Sr2Tb3Al2In3Se14 [P4/nbm], neutral Sr vacancy defect (VSr), under strontium-rich conditions by ML-r2SCAN+rVV10 => formation energy 6.97 eV
trigonal HfSe2(0001)/orthorhombic RuAl2(001) by ML-r2SCAN+rVV10 (remark: this method failed a lab check) => work of separation 0.75 J/m²